Calculated results with some random noise added

* cuprite (Cu2O), nearest-neighbour pair of a single Mg atom replacing Cu and Cl at a site normally held by O: approximate HSE06 (remark: Cl_O–Mg_Cu(0) can rearrange into a lower defect; Cl_O–Mg_Cu can rearrange into a lower defect) binding energy in the neutral charge state 1.42 eV
* silicon, Te on Si's site next to interstitial N: approximate HSE06 reaction energy gain for Te_Si(+1) + N_i(0) → Te_Si–N_i(+1) 1.81 eV
* 2H-WSe2 [P63/mmc], N on the Se sublattice in the first coordination shell of a vacant W site: approximate HSE06 charge-conserving binding energy for N_Se(-1) + v_W(-2) → N_Se–v_W(-3) -1.16 eV
* zinc-blende GaAs, As replacing a Ga atom next to C in place of one As atom: approximate HSE06 CBM-referenced depth of ε(0/-1) 0.1 eV
* zinc-blende CdTe, Ag on Cd's site next to Cl on Te's site: approximate HSE06 stabilization energy of the pair in Ag_Cd(-1) + Cl_Te(+1) → Ag_Cd–Cl_Te(0) 0.81 eV
* W [Im-3m], Mo_W bound to a nearest-neighbour W vacancy, bcc: approximate r2SCAN long-range migration barrier (in all three dimensions) 2.03 eV
* InGaZnO4 [P2/m], nearest-neighbor pair of the In vacancy and Li replacing a Zn atom, an ordered alloy: approximate HSE06 (remark: Li_Zn–v_In(+1) can rearrange into a lower defect; the host may rearrange around Li_Zn–v_In(+1); a lower state of Li_Zn–v_In(+1) may be missing; Li_Zn–v_In can rearrange into a lower defect; the host may rearrange around v_In(0)) stabilization energy of the pair in Li_Zn(+1) + v_In(0) → Li_Zn–v_In(+1) 1.39 eV
* hexagonal GaN, P atom occupying a N site paired with Sc in place of one Ga atom: approximate HSE06 +1/0 level, VBM-referenced 0.7 eV
* MgO [Fm-3m], nearest-neighbor pair of a vacant oxygen site and fluorine at an oxygen site: approximate HSE06 (remark: at or just beyond a band edge in HSE06) +1/0 thermodynamic level (from VBM) 6.19 eV
* monoclinic HfO2 [P21/c], S occupying one O site and the Ti-on-Hf substitution on neighbouring sites: approximate HSE06 defect-pair binding energy for S_O(0) + Ti_Hf(0) → S_O–Ti_Hf(0) 0.74 eV
* ZrSiO4 [I41/amd], P at a site normally held by Si and P substituting for Si on neighbouring sites: approximate HSE06 0/-2 ionization level above the VBM 5.74 eV
* Ge, interstitially diffusing Mg, q = +2, diamond-cubic: approximate r2SCAN migration energy (in all three dimensions) 0.44 eV
* BN [P63/mmc], He_i, q = 0, hexagonal: approximate r2SCAN activation energy for migration (within the (0 0 1) plane) 0.2 eV
* 4H-SiC [P63mc], O_C-P_Si complex: approximate HSE06 energy lowering upon pairing, O_C(+2) + P_Si(+1) → O_C–P_Si(+3) -2.17 eV
* cubic Y2O3, complex of hafnium substituting for yttrium and a nitrogen atom occupying an oxygen site: approximate HSE06 ε(0/-1) referenced to the valence band edge 5.69 eV
* monoclinic ZrO2, complex of a F atom occupying an O site and Ti replacing a Zr atom: approximate HSE06 energy of the +1/0 transition above the valence band top 3.3 eV
* β-Ga2O3, nearest-neighbour configuration of In occupying one Ga site and the S_O substitutional defect: approximate HSE06 +2/0 level relative to the VBM 1.65 eV
* c-In2O3, Ge on the In site beside a C_O substitution: approximate HSE06 binding energy, neutral complex from neutral partners 1.12 eV
* β-Si3N4, empty N lattice site and substitutional Ge on the Si site on neighbouring sites: approximate HSE06 energy lowering upon pairing, Ge_Si(0) + v_N(-1) → Ge_Si–v_N(-1) 1.32 eV
* wurtzite AlN [P63mc], Zr at an Al site next to a H_i interstitial: approximate HSE06 transition level above valence band (0/-1) 5.27 eV
* rutile GeO2 [P42/mnm], 1NN complex of Si substituting for Ge with substitutional N on the O site: approximate HSE06 energy of the 0/-1 transition above the valence band top 2.44 eV
* orthorhombic Si2N2O, nearest-neighbor pair of substitutional nitrogen on the oxygen sublattice and a N_O substitution: approximate HSE06 binding energy (Fermi level at mid-gap) -0.5 eV
* sapphire (Al2O3), 1NN complex of an interstitial H atom with a single La atom replacing Al: approximate HSE06 (remark: the host may rearrange around La_Al–H_i(+3)) binding energy (positive if they attract) (La_Al(+2) + H_i(+1) → La_Al–H_i(+3)) -0.25 eV
* In0.5Ga0.5As, with In and Ga in alternate (001) planes (the real alloy is mostly random), Si occupying one In site and an empty Ga lattice site on neighbouring sites: approximate HSE06 (remark: Si_In–v_Ga(0) may not be converged; Si_In–v_Ga can rearrange into a lower defect; v_Ga can rearrange into a lower defect) binding energy (positive if they attract) (Si_In(+1) + v_Ga(-1) → Si_In–v_Ga(0)) 0.39 eV